Surrogate-model predictions

With surrogate r2SCAN+rVV10, we obtain for Fm-3m NiSi2(111) on Fm-3m CaF2(111) (remark: this method failed a lab check: work of separation) an ideal work of separation (W_sep) of 0.37 J/m2. Calculations on a MgWO4(010)/monoclinic HfZrO4(102) [ferroelectric hafnia (210)] junction with surrogate r2SCAN+rVV10 yield an ideal work of separation (W_sep) of 1.11 J/m2. With surrogate r2SCAN+rVV10, we obtain for Pnma PdSi(101) on Cmcm ZrSi2(010) an ideal work of separation (W_sep) of 2.88 J/m2. Calculations on a Tb(0001)/trigonal Pr2O3(01-11) junction with surrogate r2SCAN+rVV10 (remark: this method failed a lab check: work of separation) yield an ideal work of separation (W_sep) of 1.76 J/m2. Calculations on a PtAl(110)/SrCN2(11-20) junction with surrogate r2SCAN+rVV10 (remark: this method failed a lab check: work of separation) yield an ideal work of separation (W_sep) of 1.18 J/m2. With surrogate r2SCAN+rVV10, we obtain for Fm-3m HfB12(100) on Fm-3m KBr(100) (remark: this method failed a lab check: work of separation) an ideal work of separation (W_sep) of 0.43 J/m2. With surrogate r2SCAN+rVV10, we obtain for Fm-3m NbN(100) on Fd-3m C(111) (remark: this method failed a lab check: work of separation) an ideal work of separation (W_sep) of 4.96 J/m2. Calculations on a Fe(111)/Ni3Ge(100) junction with surrogate r2SCAN+rVV10 yield an ideal work of separation (W_sep) of 4.26 J/m2. With surrogate r2SCAN+rVV10, we obtain for a TaP(001)/monoclinic HfO2(11-1) junction (remark: this method failed a lab check: work of separation) an ideal work of separation (W_sep) of 2.56 J/m2. With surrogate r2SCAN+rVV10, we obtain for Im-3m Nb(110) on P-4m2 Ga2AsP(001) [zincblende (100)] (remark: this method failed a lab check: work of separation) an ideal work of separation (W_sep) of 3.02 J/m2. With surrogate r2SCAN+rVV10, we obtain for Pm-3m LuMg(100) on Fm-3m ZrO2(111) (remark: this method failed a lab check: work of separation) an ideal work of separation (W_sep) of 1.87 J/m2. Calculations on an InGaAs2(001) [zincblende (100)]/monoclinic Al2O3(100) junction with surrogate r2SCAN+rVV10 yield an ideal work of separation (W_sep) of 0.48 J/m2. Calculations on a NbO(100)/LaYO3(100) junction with surrogate r2SCAN+rVV10 (remark: this method failed a lab check: work of separation) yield an ideal work of separation (W_sep) of 1.72 J/m2. Calculations on Pm-3n Mo3Si(100) on Pnma BaI2(100) with surrogate r2SCAN+rVV10 (remark: this method failed a lab check: work of separation) yield an ideal work of separation (W_sep) of 0.77 J/m2. With surrogate r2SCAN+rVV10, we obtain for a bcc W(100)/AgYTe2(101) junction (remark: this method failed a lab check: work of separation) an ideal work of separation (W_sep) of 2.22 J/m2. With surrogate r2SCAN+rVV10, we obtain for R-3m BaTiF6(10-10) on C2/c YNbO4(010) an ideal work of separation (W_sep) of 0.63 J/m2.